Machine-learning estimates, not calculations

Within ML-predicted r2SCAN+rVV10, a film of TiN(001) on B-ended NbB2(0001) (remark: this method has passed no lab check, and failed one on pairs that react) is found to have a work of separation of 2.08 J/m2.
BaAg5(11-21)/Ti2O3(11-20) was studied in ML-predicted r2SCAN+rVV10, where its work of separation equals 0.94 J/m2.
Within ML-predicted r2SCAN+rVV10, SiO2(100) [P41212]/Mg2Sn(110) is found to have a work of separation of 2.82 J/m2.
Within ML-predicted r2SCAN+rVV10, ThSe(100)/BiF3(010) (remark: this method failed a lab check: work of separation) is found to have a work of separation of 1.4 J/m2.
a film of Cu(111) on Hf-ended SrHfO3(101) was studied in ML-predicted r2SCAN+rVV10 (remark: this method failed a lab check: a work of adhesion's change between two substrates), where its work of separation equals 1.26 J/m2.
Bi3Se4(0001)/CoSi2(111) was studied in ML-predicted r2SCAN+rVV10, where its work of separation equals 1.02 J/m2.
Ti3AlN(110)/Cr2AlC(0001) was studied in ML-predicted r2SCAN+rVV10, where its work of separation equals 4.91 J/m2.
Within ML-predicted r2SCAN+rVV10, Sb2Te(0001)/AgYTe2(101) (remark: this method failed a lab check: work of separation) is found to have a work of separation of 0.35 J/m2.
LaZn5(10-10)/TiAlN2(001) [rock salt (100)] was studied in ML-predicted r2SCAN+rVV10, where its work of separation equals 1.81 J/m2.
Cr5B3(001)/YH2(110) was studied in ML-predicted r2SCAN+rVV10, where its work of separation equals 2.39 J/m2.
a film of K(110) on ZrSiO4(100) was studied in ML-predicted r2SCAN+rVV10 (remark: this method failed a lab check: a work of adhesion's change between two substrates), where its work of separation equals 0.68 J/m2.
Within ML-predicted r2SCAN+rVV10, a film of Al3Sc(111) on CeO2(111) (remark: this method failed a lab check: a work of adhesion's change between two substrates) is found to have a work of separation of 1.89 J/m2.